Estimated by a model fitted to DFT

With ML-estimated r2SCAN, we obtain for interstitial ruthenium (Ru<sub>i</sub>) diffusion in GaN (1+ charge state) a migration barrier of 1.22 eV.
With estimated r2SCAN, we obtain for Cr migration by the interstitial mechanism in TiO2 (P42/mnm) (rutile, charge +6) a migration barrier of 0.87 eV.
Calculations on a defect pair of a copper interstitial and a nitrogen interstitial (Cu<sub>i</sub>–N<sub>i</sub>) in m-ZrO<sub>2</sub> with estimated HSE06 yield an E<sub>bind</sub> for Fermi level at the host's own trapped hole's level (energy released on pairing) of -1.01 eV.
Calculations on a defect pair of an arsenic self-interstitial and a nickel interstitial (As<sub>i</sub>–Ni<sub>i</sub>) in AlAs with ML-predicted HSE06 yield an E<sub>bind</sub> for As<sub>i</sub><sup>+</sup> + Ni<sub>i</sub><sup>0</sup> -> (As<sub>i</sub>–Ni<sub>i</sub>)<sup>+</sup> (energy released on pairing) of 0.57 eV.
With surrogate HSE06, we obtain for Mo on Ga's site next to interstitial O in β-Ga2O3 (C2/m) an E<sub>bind</sub> for Mo<sub>Ga</sub><sup>+</sup> + O<sub>i</sub><sup>0</sup> -> (Mo<sub>Ga</sub>–O<sub>i</sub>)<sup>+</sup> (energy released on pairing) of 0.98 eV.
Calculations on In on Ge's site next to interstitial Fe in diamond-cubic Ge (Fd-3m) with surrogate HSE06 (remark: shallow levels aren't counted) yield a (+/0) defect level above the top of the valence band of 0.02 eV.
Calculations on Si on O's site next to interstitial Li in rhombohedral LaAlO3 (R-3c) with surrogate HSE06 yield an E<sub>bind</sub> for Si<sub>O</sub><sup>2+</sup> + Li<sub>i</sub><sup>+</sup> -> (Si<sub>O</sub>–Li<sub>i</sub>)<sup>3+</sup> (energy released on pairing) of 0.16 eV.
Calculations on interstitial chromium (Cr<sub>i</sub>) diffusion in cubic BAs (No. 216) (zinc-blende, 1+ charge state) with estimated r2SCAN yield a migration barrier of 2.06 eV.
With estimated HSE06, we obtain for C on Al's site next to C on Al's site in theta-Al2O3 (C2/m) an E<sub>bind</sub> for neutral defects (energy released on pairing) of 3.59 eV.
With ML-HSE06, we obtain for a defect pair of tantalum on the hafnium site and a carbon interstitial (Ta<sub>Hf</sub>–C<sub>i</sub>) in monoclinic HfO<sub>2</sub> an E<sub>bind</sub> for neutral defects (energy released on pairing) of 1.69 eV.
Calculations on Mo migration by the interstitial mechanism in C (Fd-3m) (diamond-cubic, charge +1) with ML-predicted r2SCAN yield a migration barrier of 2.79 eV.
With surrogate r2SCAN, we obtain for B migration by the interstitial mechanism in ZnO (P63mc) (wurtzite, charge +1) a migration barrier of 1.09 eV.